| formula | symmetry | case | functional | remark | result |
|---|---|---|---|---|---|
| orthorhombic BaLaAuTe3(130) | Cmcm | from the bulk band edges | ML-r2SCAN+rVV10 | - | ionization energy 4.20 eV |
| As impurity in Pt at T = 600 K | - | - | ML-DFT (r2SCAN) | - | free energy of segregation to grain boundaries -0.71 eV |
| KSbO3/KNbO3, strained to KTaO3 (001) | - | - | an ML model of a dielectric-dependent hybrid + SOC | this method failed a lab check | electron barrier from the first layer into the second 1.84 eV |
| tetragonal Na2LiCo3Ge3O12 | P4_2nm | - | ML-r2SCANh | - | estimated band gap 3.03 eV |
| SrTiMoO6 | P312 | (2-1-12) surface | ML-DFT (r2SCAN) | - | surface energy 0.64 J/m² |
| Mg2Si2C2O3 | P-3m1 | O vacancy | ML-hybrid DFT (HSE06) | further charges may be stable | transition level above valence band (+1/0) 1.15 eV |
| SmIrRh2 | P4/nmm | - | ML-r2SCAN, quasi-harmonic to first order | - | mean linear thermal expansion at 300 K by r2SCAN 9.1 10⁻⁶/K |
| cubic Hf4GaW21N30 | Im-3m | - | ML-DFT (r2SCAN) | - | formation energy -0.54 eV per atom |